Within ML-DFT-r2SCAN, Ca₂GePd₂ [Fdd2] is found to have a Drude plasma frequency of 1.6 eV. Within ML-DFT-r2SCAN, Ag₂F₂Sn₃ [Cmcm] is found to have a ΔH_f of -0.9 eV atom⁻¹.